ML-r²SCAN+U+rVV10 predicts that CuMo2O7 in C2 has a predicted smallest valence-to-conduction band separation at the same k-point of 2.23 eV.
ML-DFT-HSE06 predicts that ZrGe3O8 in C2/m has a predicted smallest valence-to-conduction band separation at the same k-point of 4.30 eV.
ML-r²SCAN+U+rVV10 predicts that NaMnI3 in Cmce has a predicted smallest valence-to-conduction band separation at the same k-point of 3.34 eV.
ML-GW (G₀W₀@r²SCAN) predicts that Sr2YbTaO6 in I4/m has a predicted smallest valence-to-conduction band separation at the same k-point of 3.83 eV.
ML-r²SCAN+rVV10 predicts that C18H16INO4 in P21 has a predicted smallest valence-to-conduction band separation at the same k-point of 3.15 eV.
ML-DFT-r2SCAN predicts that ZrAs2O7 in C2 has a predicted smallest valence-to-conduction band separation at the same k-point of 4.80 eV.
ML-DFT-HSE06 gives Sr2La2MoO8 in I4/mmm a predicted smallest valence-to-conduction band separation at the same k-point of 3.59 eV.
ML-DFT-HSE06 predicts that Cs2CdCuF6 in Cmc21 has a predicted smallest valence-to-conduction band separation at the same k-point of 4.55 eV.